Properties predicted by machine learning (not first-principles results):

Calculations on amorphous La54Sr35Zr11 oxide with ML-r2SCAN+rVV10 (remark: a learned potential made the glass) yield a ΔEf of -3.46 eV atom⁻¹.
With ML-r2SCAN meta-GGA, we obtain for AuNiAl4 [P4/mmm, no. 123] a modulus of rigidity (G) of 52 GPa.
With ML-r2SCAN with HSE06 band edges, we obtain for a Cr-for-Mg substitution in wurtz-stannite Cu2MgSiSe4 (in the growth that favours it most) (remark: further charges may be stable) a formation energy with the Fermi level at midgap of 0.92 eV.
With ML-r2SCAN+rVV10 on a learned potential's paths, we obtain for Si diffusion via vacancies in RbSiTe2 [Fmm2, no. 42] (ion charge: 3, path: the easiest) a migration barrier of 0.77 eV.
With ML-r2SCAN+rVV10, we obtain for Rb2SrNpO4 [Pnn2, no. 34] an electron band mass of 2.33 m_e.
With ML-r2SCAN+rVV10, we obtain for AlInN2 (100) [wurtzite (11-20)] on top of CuAlTe2 (110) (remark: this method failed a lab check) a separation work of 1.11 J/m^2.
Calculations on Au3Pb3Bi4 [Cmcm, no. 63] with ML-r2SCAN+rVV10 yield a modulus of rigidity (G) of 13.6 GPa.
Calculations on the (201) facet of BaYAlTiO6 [P4mm, no. 99] with ML-r2SCAN meta-GGA yield a surface formation energy of 1.28 J/m^2.
Calculations on the (001) facet of CaCd2O3 [Cmcm, no. 63] with an ML model of the study of adsorption in HSE06 (starting from r2SCAN's structures) yield a F adsorption energy (HSE06) of 1.49 eV.
Calculations on the AlN (0001)/PdSn3 interface with ML-r2SCAN with HSE06 band edges (remark: this method failed a lab check) yield an electron injection barrier of 2.35 eV.
With ML-r2SCAN meta-GGA, we obtain for the (11-20) facet of Ra2Mn2Bi2O [P6_3/mmc, no. 194] a VBM depth below vacuum of 3.61 eV.
Calculations on K2HfReB6 [R-3m, no. 166] with ML-r2SCAN+rVV10, from the Fermi surface yield a ⟨ωp⟩ of 2.50 eV.
With ML-r2SCANh, we obtain for NaSr4Zr5Si4O23 [P2_1, no. 4] a total (electronic + ionic) dielectric constant of 16.8.
Calculations on S on the Sb site in Y4AlSbS9 [P4/mmm, no. 123] with ML-HSE06 hybrid DFT (remark: further charges may be stable) yield a (+/0) donor level above the valence band of 0.64 eV.
With ML-r2SCAN meta-GGA, we obtain for SrNiO [Pmmm, no. 47] an estimated E_gap of 0.00 eV.
Calculations on TiCoSb (100) on Rb2PtS2 (001), fit 3 with ML-r2SCAN+rVV10 with HSE06 band edges yield a valence band offset (film relative to the substrate) of 0.30 eV.